# Properties predicted by machine learning for real and hypothetical materials

Ta3BC2 (space group I41/amd, No. 141), (112) surface plane
functional: ML-r2SCAN+rVV10
surface formation energy: 2.78 J/m^2

ZnTe/AlGaSb (Al fraction 0.0625) heterojunction (substrate: GaSb(001))
functional: ML-HSE06 + spin-orbit coupling
remark: this method failed a lab check
conduction band offset (Al0.0625Ga0.9375Sb relative to ZnTe): -0.59 eV

Pd(100)/PtGeSe(010) interface
functional: ML-r2SCAN+rVV10 with HSE06 band edges
remark: this method failed a lab check
n-type barrier height: 0.28 eV

Ba3Al12Rh2S26 (space group R3c), (01-12) surface, from the bulk band edges
functional: ML-r2SCAN+rVV10
ionisation energy: 5.65 eV

NbGa3Ba3Ge2O14 (space group P321, No. 150), (10-10) surface plane
functional: ML-r²SCAN
ionisation energy: 5.73 eV

SnNiCr2F8 (space group Pmn21, No. 31)
functional: ML-r2SCAN+U
electron effective mass: 4.5 mₑ

C12H2AgCl2N4 (space group P2/c)
functional: ML-r2SCAN+rVV10
ΔEf: 0.16 eV per atom

amorphous Zn44Ga44W12 oxide
functional: ML-r²SCAN
remark: a learned potential made the glass
static dielectric constant: 12.4

RhSrF5 (space group C2/c, No. 15), (100) surface plane
functional: ML-r²SCAN
ionisation energy: 6.27 eV

TiCr2/β-Ga2O3(100)
functional: ML-r2SCAN with HSE06 band edges
remark: this method failed a lab check
n-type barrier height: 0.21 eV

Zr(0001) on top of NiGe(111)
functional: ML-r2SCAN+rVV10
remark: this method failed a lab check
work of separation (WoS): 3.75 J/m^2

Ga2AgMg5 (space group Pbam, No. 55), (111) surface plane
functional: ML-r²SCAN
surface formation energy: 0.75 J/m^2